According to ML-r2SCAN meta-GGA, amorphous Si50Y26Ta24 oxide (remark: a learned potential made the glass) has a predicted gap with tail states of 4.08 eV.
According to ML-r2SCAN meta-GGA, amorphous Si46Sr47Al7 oxide (remark: a learned potential made the glass) has a predicted gap with tail states of 4.23 eV.
At the ML-r2SCAN+D3 level, non-crystalline Ga-Sb (28 at.% Sb, balance Ga) (remark: a learned potential made the glass) shows a predicted gap without tail states of 1.40 eV.
At the ML-HSE06 hybrid DFT level, amorphous Ta46Si30La24 oxide (remark: a learned potential made the glass) shows a predicted gap with tail states of 5.09 eV.
At the ML-r2SCAN meta-GGA level, glassy SiAlYON (20.3 at.% Si, 13.3 at.% Al, 3.3 at.% Y, 58.7 at.% O and 4.4 at.% N) (remark: a learned potential made the glass) shows a predicted gap with tail states of 4.02 eV.
According to ML-r2SCAN+D3, glassy Te-Sb-Ge (15 at.% Sb and 4 at.% Ge, balance Te) (remark: a learned potential made the glass) has a predicted gap without tail states of 0.85 eV.
At the ML-HSE06 hybrid DFT level, amorphous Sb79Sc21 oxide (remark: a learned potential made the glass) shows a predicted gap with tail states of 3.69 eV.
At the ML-HSE06 hybrid DFT level, glassy S-Te-Sb (31 at.% Te and 30 at.% Sb, balance S) (remark: a learned potential made the glass) shows a predicted gap without tail states of 1.46 eV.
According to ML-HSE06 hybrid DFT, glassy S-Si-Sb-Te (20 at.% Si, 7 at.% Sb and 6 at.% Te, balance S) (remark: a learned potential made the glass) has a predicted gap without tail states of 2.72 eV.
At the ML-r2SCAN meta-GGA level, glassy aluminum yttrium silicon tantalum oxide (Y/(Al+Y+Si+Ta) = 0.33, Si/(Al+Y+Si+Ta) = 0.24, Ta/(Al+Y+Si+Ta) = 0.07) (remark: a learned potential made the glass) shows a predicted gap with tail states of 4.34 eV.
According to ML-r2SCAN+D3, glassy Se-Sb-Ga (21 at.% Sb and 13 at.% Ga, balance Se) (remark: a learned potential made the glass) has a predicted gap without tail states of 1.28 eV.
According to ML-r2SCAN meta-GGA, glassy SiPON (26.7 at.% Si, 8 at.% P, 49.7 at.% O and 15.7 at.% N) (remark: a learned potential made the glass) has a predicted gap with tail states of 3.85 eV.
According to ML-HSE06 hybrid DFT, glassy YSiTaON (23.7 at.% Y, 11.3 at.% Si, 2.6 at.% Ta, 57.3 at.% O and 5 at.% N) (remark: a learned potential made the glass) has a predicted gap with tail states of 4.72 eV.
At the ML-r2SCAN meta-GGA level, glassy silicon magnesium aluminum oxide (Mg/(Si+Mg+Al) = 0.35, Al/(Si+Mg+Al) = 0.26) (remark: a learned potential made the glass) shows a predicted gap with tail states of 4.21 eV.
According to ML-r2SCAN meta-GGA, amorphous Si57La28Al15 oxide (remark: a learned potential made the glass) has a predicted gap with tail states of 4.47 eV.
According to ML-r2SCAN meta-GGA, glassy MgYAlON (22.7 at.% Mg, 20.8 at.% Y, 4.8 at.% Al, 32.5 at.% O and 19.1 at.% N) (remark: a learned potential made the glass) has a predicted gap with tail states of 2.45 eV.
At the ML-HSE06 hybrid DFT level, glassy Se-As-Ga-Ge (16 at.% As, 4 at.% Ga and 3 at.% Ge, balance Se) (remark: a learned potential made the glass) shows a predicted gap without tail states of 2.10 eV.
According to ML-r2SCAN meta-GGA, glassy aluminum scandium silicon titanium oxide (Sc/(Al+Sc+Si+Ti) = 0.29, Si/(Al+Sc+Si+Ti) = 0.1, Ti/(Al+Sc+Si+Ti) = 0.08) (remark: a learned potential made the glass) has a predicted gap with tail states of 3.40 eV.
At the ML-HSE06 hybrid DFT level, glassy titanium scandium silicon oxide (Sc/(Ti+Sc+Si) = 0.26, Si/(Ti+Sc+Si) = 0.26) (remark: a learned potential made the glass) shows a predicted gap with tail states of 4.31 eV.
According to ML-HSE06 hybrid DFT, glassy silicon lanthanum magnesium oxide (La/(Si+La+Mg) = 0.23, Mg/(Si+La+Mg) = 0.03) (remark: a learned potential made the glass) has a predicted gap with tail states of 5.79 eV.
According to ML-HSE06 hybrid DFT, glassy S-Sb (11 at.% Sb, balance S) (remark: a learned potential made the glass) has a predicted gap without tail states of 2.59 eV.
At the ML-HSE06 hybrid DFT level, glassy silicon yttrium aluminum oxide (Y/(Si+Y+Al) = 0.26, Al/(Si+Y+Al) = 0.22) (remark: a learned potential made the glass) shows a predicted gap with tail states of 5.76 eV.
At the ML-HSE06 hybrid DFT level, glassy silicon lanthanum titanium oxide (La/(Si+La+Ti) = 0.3, Ti/(Si+La+Ti) = 0.1) (remark: a learned potential made the glass) shows a predicted gap with tail states of 4.98 eV.
At the ML-HSE06 hybrid DFT level, glassy titanium lanthanum silicon oxide (La/(Ti+La+Si) = 0.26, Si/(Ti+La+Si) = 0.23) (remark: a learned potential made the glass) shows a predicted gap with tail states of 4.47 eV.
According to ML-HSE06 hybrid DFT, glassy SiYON (30.1 at.% Si, 7.5 at.% Y, 44.3 at.% O and 18.1 at.% N) (remark: a learned potential made the glass) has a predicted gap with tail states of 4.64 eV.
According to ML-r2SCAN+D3, glassy Se-As-S-Ge (28 at.% As, 26 at.% S and 11 at.% Ge, balance Se) (remark: a learned potential made the glass) has a predicted gap without tail states of 1.93 eV.
At the ML-HSE06 hybrid DFT level, glassy Se-As-Ge-Ga (23 at.% As, 14 at.% Ge and 8 at.% Ga, balance Se) (remark: a learned potential made the glass) shows a predicted gap without tail states of 2.13 eV.
At the ML-HSE06 hybrid DFT level, glassy silicon yttrium titanium oxide (Y/(Si+Y+Ti) = 0.42, Ti/(Si+Y+Ti) = 0.08) (remark: a learned potential made the glass) shows a predicted gap with tail states of 4.79 eV.
At the ML-r2SCAN+D3 level, glassy S-Se-As (16 at.% Se and 11 at.% As, balance S) (remark: a learned potential made the glass) shows a predicted gap without tail states of 2.15 eV.
According to ML-r2SCAN meta-GGA, amorphous 95.3SiO2·4.7La2O3 (remark: a learned potential made the glass) has a predicted gap with tail states of 4.76 eV.
According to ML-HSE06 hybrid DFT, amorphous Ga16Ge4S80 (remark: a learned potential made the glass) has a predicted gap without tail states of 2.42 eV.
According to ML-HSE06 hybrid DFT, glassy silicon tungsten yttrium oxide (W/(Si+W+Y) = 0.29, Y/(Si+W+Y) = 0.23) (remark: a learned potential made the glass) has a predicted gap with tail states of 4.54 eV.